Formula & Space group & Case & Theory & Result \\
\hline
B12H8MnN2Se3Sn & P-1 & - & ML-r2SCAN+rVV10 & hole effective mass 5.2 m0 \\
SrLaZrSbO6 & P21 & neutral O vacancy, O-rich & ML-r2SCAN+U & formation energy 5.06 eV \\